Ga2SiTe (space group I-42d) was studied in ML-DD-RSH-CAM with spin-orbit coupling, where its estimated energy band gap equals 1.32 eV.
Within ML-r2SCAN meta-GGA, amorphous Ta35Y31Si23Al11 oxide (remark: a learned potential made the glass) is found to have an estimated Eg including tail states of 4.03 eV.
Within ML-r2SCAN+U, FeO4Te (space group I4_1md) is found to have an enthalpy of formation of -1.32 eV per atom.
Ca2Ge3Mg2O12Th (space group I4_1/acd) was studied in ML-HSE06 hybrid DFT, where its estimated energy band gap equals 5.22 eV.